{"compound": "TiMnBiTeO5", "space_group": "P1", "system": "neutral O vacancy, O-rich", "method": "ML-r2SCAN+U", "E_form [eV]": 3.53}